Machine-learning estimates, not calculations

Compound, Functional, Remark, Result
CaZn₂As₂ (0001) [P-3m1] covered by Hf₂N₂S (01-11) [P-3m1], ML-estimated r2SCAN+rVV10, -, work of separation per unit area 0.6 J m⁻²
BaSnO₃ (100) [Pm-3m] covered by Rh (100) [Fm-3m], ML-estimated r2SCAN+rVV10, this method failed a lab check: work of separation, work of separation per unit area 2.3 J m⁻²
TaIr₃ (100) [Pm-3m] covered by NiTe₂ (0001) [P-3m1], ML-estimated r2SCAN+rVV10, -, work of separation per unit area 2.6 J m⁻²
BaTiO₃ (110) [P4mm] covered by LiCoO₂ (10-14) [R-3m], ML-estimated r2SCAN+rVV10, -, work of separation per unit area 1.2 J m⁻²
Na (110)/Si₂N₂O (110) (sinoite type) interface, ML-estimated r2SCAN+rVV10, this method failed its lab check, interface separation energy 1.5 J m⁻²
ZrNi₃ (10-11) [P6₃/mmc] covered by WSi₂ (001) [I4/mmm], ML-estimated r2SCAN+rVV10, -, work of separation per unit area 5.2 J m⁻²
Y₅Ge₃ (0001) [P6₃/mcm] covered by Ag (100) [Fm-3m], ML-estimated r2SCAN+rVV10, -, work of separation per unit area 2.1 J m⁻²
Sr₂NI (10-14) [R-3m] covered by ZnGa₂O₄ (110) [Fd-3m], ML-estimated r2SCAN+rVV10, -, work of separation per unit area 1.2 J m⁻²
InGaN₂ (010) [Pmc2₁] [wurtzite (10-10)] covered by Os (10-10) [P6₃/mmc], ML-estimated r2SCAN+rVV10, this method failed a lab check: work of separation, work of separation per unit area 2.7 J m⁻²
Ni₃N (0001) [P6₃22] covered by LaPd₃ (111) [Pm-3m], ML-estimated r2SCAN+rVV10, -, work of separation per unit area 3.3 J m⁻²
GeO₂ (110) [P4₂/mnm] covered by Ta₂C (10-10) [P-3m1], ML-estimated r2SCAN+rVV10, this method failed a lab check: work of separation, work of separation per unit area 3.6 J m⁻²
Ba₂ZrS₄ (001) [I4/mmm] covered by GdTaO₄ (11-1) [P2/c], ML-estimated r2SCAN+rVV10, -, work of separation per unit area 0.6 J m⁻²
Cmmm BiTi8O7(010) on R-3m LiPb(01-12), ML-estimated r2SCAN+rVV10, -, work of separation per unit area 0.9 J m⁻²
K₂S (111) [Fm-3m] covered by Cd (10-11) [P6₃/mmc], ML-estimated r2SCAN+rVV10, this method failed a lab check: work of separation, work of separation per unit area 0.5 J m⁻²
AgCd₂GaS₄ (010) [Pmn2₁] covered by Ti₂O (10-10) [P-3m1], ML-estimated r2SCAN+rVV10, this method failed a lab check: work of separation, work of separation per unit area 2.7 J m⁻²
MgGeN₂ (010) [Pna2₁] covered by SrTl (111) [Pm-3m], ML-estimated r2SCAN+rVV10, this method failed a lab check: work of separation, work of separation per unit area 1.4 J m⁻²
BaSnO₃ (100) [Pm-3m] covered by K₂Te (111) [Fm-3m], ML-estimated r2SCAN+rVV10, -, work of separation per unit area 0.8 J m⁻²
InOF (011) [Fddd] covered by AuI (001) [P4₂/ncm], ML-estimated r2SCAN+rVV10, -, work of separation per unit area 0.3 J m⁻²
Cu(001) on Ga2O3(010) (β-gallia structure), ML-estimated r2SCAN+rVV10, this method failed a lab check: a work of adhesion's change between two substrates, interface separation energy 1.8 J m⁻²
Ag₂BaSnS₄ (010) [I222] covered by Ag₂BaSnSe₄ (010) [I222], ML-estimated r2SCAN+rVV10, -, work of separation per unit area 0.8 J m⁻²
Mo₃Si (110) [Pm-3n] covered by MnPt (110) [P4/mmm], ML-estimated r2SCAN+rVV10, -, work of separation per unit area 4.1 J m⁻²
MgPSe₃ (0001) [R-3] covered by Th (111) [Fm-3m], ML-estimated r2SCAN+rVV10, this method failed a lab check: work of separation, work of separation per unit area 2.2 J m⁻²
La₂Zr₂O₇ (110) [Fd-3m] covered by Ga (001) [Cmce], ML-estimated r2SCAN+rVV10, this method failed a lab check: work of separation, work of separation per unit area 0.7 J m⁻²
Zn (0001) [P6₃/mmc] covered by LaCd (111) [Pm-3m], ML-estimated r2SCAN+rVV10, -, work of separation per unit area 1.9 J m⁻²